compound	space group	functional	valence-band hole effective mass [m₀]
Fr2MgH4	I4/mmm	ML-r2SCAN meta-GGA	1.25
monoclinic CsSrCuBr4	P21/m	ML-r2SCAN+rVV10	3.20